Crystal & Symmetry & Case & Method & Result \\
\hline
SrGa2Ge2O8 & C2/c, No. 15 & - & ML-DFT-r2SCAN & hole effective mass 12.7 m_e \\
Ag2TlAlSe4 & I-4 & - & ML-r2SCAN+rVV10 & hole effective mass 0.86 m_e \\
Ag8Zn3NiSc4F28 & P-1, No. 2 & - & ML-DFT-r2SCAN & hole effective mass 22.7 m_e \\
KNiPS4 & P42/mnm, No. 136 & - & ML-r2SCAN+rVV10 & hole effective mass 5.6 m_e \\
Ga8Hg2Sb8SeS & I4mm, No. 107 & - & an ML model of a calculation of effective masses (r2SCAN on HSE06's structure, without spin-orbit coupling) & ⟨m_h*⟩ 0.260 m_e \\
Li2Fe2Os2O9 & P-3c1, No. 165 & - & ML-DFT-r2SCAN & hole effective mass 3.4 m_e \\
Na3FeSiO4(GeO3) & P1, No. 1 & - & ML-r2SCAN+U & hole effective mass 17.1 m_e \\
KAc2SiGe3O10 & C2/m, No. 12 & - & ML-DFT-r2SCAN & hole effective mass 1.84 m_e \\
NaSrP3O9 & Cmm2, No. 35 & - & ML-DFT-r2SCAN & hole effective mass 8.2 m_e \\
Lu3CoB6Se2O9 & R-3, No. 148 & - & ML-DFT-r2SCAN & hole effective mass 2.16 m_e \\
Ga3O2F5 & Pnma, No. 62 & - & ML-DFT-r2SCAN & hole effective mass 5.7 m_e \\
CaBe3V2As6O24 & C2/c & - & ML-DFT-r2SCAN & hole effective mass 9.2 m_e \\
ordered Ga0.75Al0.25N & Cmc21, No. 36 & carriers: holes & ML-HSE06 with spin-orbit coupling where it matters, averaged at 300 K, over all directions & average effective mass of holes with the HSE06 hybrid functional 1.32 m_e \\
RbAg2PS4 & I-42m, No. 121 & - & ML-r2SCAN+rVV10 & hole effective mass 0.69 m_e \\
Tl2MgNp2Se6 & C2/m, No. 12 & - & ML-r2SCAN+rVV10 & hole effective mass 1.70 m_e \\
RbUNO6 & Imma, No. 74 & - & ML-DFT-r2SCAN & hole effective mass 5.1 m_e \\